Properties predicted by machine learning for real and hypothetical materials (not simulated directly):

crystal, functional, remark, ΔE_c (In0.9375Al0.0625As relative to Al0.875Ga0.125Sb) [eV]
Al0.875Ga0.125Sb/In0.9375Al0.0625As on GaSb(001), ML-HSE06 + spin-orbit coupling, this method failed a lab check, -1.3